Task: estimate the ML model of the study of a defect (r²SCAN+rVV10, against HSE06's band edges) result for interstitial H in Cs2CuCl7 in I4/mmm (remark: further charges may be stable).
Answer: defect formation energy at mid-gap under the most favorable growth conditions 0.4 eV

Task: estimate the ML model of the study of a defect (r²SCAN, against HSE06's band edges) result for the H interstitial in Ca2Hf3O8 in C2/m, No. 12 (remark: further charges may be stable).
Answer: defect formation energy at mid-gap under the most favorable growth conditions 0.6 eV

Q: What does an ML model of the study of a defect (r²SCAN+rVV10, against HSE06's band edges, with one trapped carrier's self-interaction removed) give for Sc on Mg's site in Mg2Cd2TeS3 in Pmn21 (remark: further charges may be stable)?
A: The defect formation energy at mid-gap under the most favorable growth conditions is 0.3 eV.

Q: What does an ML model of the study of a defect (r²SCAN, against HSE06's band edges) give for the H interstitial in CdSe in P63mc, No. 186 (remark: further charges may be stable)?
A: The defect formation energy at mid-gap under the most favorable growth conditions is 1.4 eV.